Neural-network predictions for real and hypothetical materials (not simulated directly).

| crystal | symmetry | case | theory | remark | result |
|---|---|---|---|---|---|
| VTe2/1L-PdS2 junction | - | - | ML-r2SCAN+rVV10 | - | rigid work of separation 0.29 J m-2 |
| Cd(10-10)/1L-PbI2 junction | - | - | ML-r2SCAN+rVV10 | - | rigid work of separation 0.25 J m-2 |
| Ge26Si14Te60 glass | - | - | ML-r2SCAN with HSE06's shift | a learned potential made the glass; this method failed a lab check | estimated Tauc band gap 0.66 eV |
| BaSr2Sn2GeP6 | No. 92 | - | ML-DFT (r2SCAN) | - | incompressibility 47.3 GPa |
| TiPt3/diamond(110) metal-semiconductor junction | - | - | ML-r2SCAN with HSE06 band edges | this method failed a lab check | n-type Schottky barrier 4.26 eV |
| HfTaOs4As2 | P4/mmm | (113) surface | ML-DFT (r2SCAN) | - | surface energy σ 1.42 J m-2 |
| Re(0001)/1L-ZrNCl junction | - | - | ML-r2SCAN+rVV10 with HSE06 band edges | this method failed a lab check | n-type Schottky barrier 0.08 eV |
| Ra4GeSiS8 | No. 42 | - | ML-DFT (r2SCAN) | - | Tr(κ_L)/3 of the isotopically pure material at 300 K (BTE, r2SCAN functional) 0.89 W/m-K |
| cubic RbGeI3(110)/α-Ge3N4(10-10) interface | - | - | ML-r2SCAN+rVV10 with HSE06 band edges | - | VBO (RbGeI3 − Ge3N4) 2.21 eV |
| Hf12Ge5Sb5 | No. 189 | - | ML-DFT (r2SCAN) | - | ρ(300 K) 62 μΩ cm |
| (210)-oriented Cu2GaAlTe4 surface | No. 31 | - | ML-r2SCAN+rVV10 | - | surface energy σ 0.48 J m-2 |
| Pt(110)/1L-MoSe2 junction | - | - | ML-r2SCAN+rVV10 | - | rigid work of separation 1.51 J m-2 |